crystal  space group  case  functional  remark  result
Ru₃Ti/SiO₂ gate stack  -  -  ML-r2SCAN  a learned potential made the glass; this method failed a lab check  effective work function 4.22 eV
hexagonal BaPd₃Sb₂  P6mm  -  ML-r2SCAN  -  bulk modulus 79 GPa
monoclinic Si₉H₉Br₂CuSe₂  C2/m  -  ML-r²SCAN+rVV10  without LO-TO splitting  ω_max(Γ) 2144 cm⁻¹
MnAu2In  Pmma  (012) surface  ML-r2SCAN  -  surface energy 0.85 J m⁻²
In0.5Ga0.5As/Cd0.375Mg0.625S0.4375Se0.5625 on InP(001)  -  -  ML-HSE06 with spin–orbit coupling  this method failed a lab check  conduction band offset of Cd₀.₃₇₅Mg₀.₆₂₅S₀.₄₃₇₅Se₀.₅₆₂₅ with respect to In₀.₅Ga₀.₅As 0.60 eV
In₂Si₂O₇ (110) [C2/m] grown on LiAlSi (110) [F4̄3m]  -  -  ML-r²SCAN+rVV10 with HSE06 band edges  -  valence band offset of In₂Si₂O₇ with respect to LiAlSi -4.25 eV
Pm-3m TmTl(111) on Cmcm ZrSi2(010)  -  -  ML-r²SCAN+rVV10  this method failed a lab check  separation work 3.20 J m⁻²
tetragonal ordered K₁.₅Rb₁.₅Mn₂H₉  P4₂/nmc  -  ML-r2SCAN  -  heat of formation -0.21 eV/atom
Ga(010) on CaTiO3(001) (orthorhombic perovskite structure)  -  -  ML-r²SCAN+rVV10 with HSE06 band edges  -  n-SBH 0.13 eV
amorphous SiO₂/HfO₂ with a mixed-oxide dipole layer (50% Po, 50% Th)  -  -  ML-r2SCAN  a learned potential made the glass; this method failed a lab check; the HfO2 is largely crystalline  threshold voltage shift -0.785 V
PtF4  Fdd2  interstitial Zn  ML-r²SCAN with HSE06 band edges  further charges may be stable  (1+/0) level relative to the valence band maximum 2.02 eV
CoPtI₄ homobilayer  -  -  ML-r²SCAN+rVV10  this method failed a lab check  interfacial work of separation 0.260 J m⁻²
cubic TiIrAs  F4̄3m  neutral Ti vacancy (VTi), Ti-rich  ML-r2SCAN  -  defect formation energy 3.97 eV
trigonal Hf₂Zn₆Ga₃Ag₆  P3̄1m  -  ML-r2SCAN  -  plasma energy ħω_p 4.62 eV
Hf2Ti6Zn3Sn  I-42m  -  ML-r2SCAN  -  bulk modulus 112 GPa
Bi(0001) on Zr-ended SrZrO3(010) (orthorhombic perovskite structure)  -  -  ML-r²SCAN+rVV10 with HSE06 band edges  -  n-SBH 2.63 eV